{"compound": "C6H13Cl2ScO5", "space_group": "P2_1", "method": "ML-r2SCAN+rVV10", "me* [m_e]": 23}
{"compound": "Ag2 C2 O6 Sr1", "space_group": "C2/m", "method": "ML-r2SCAN", "me* [m_e]": 0.6}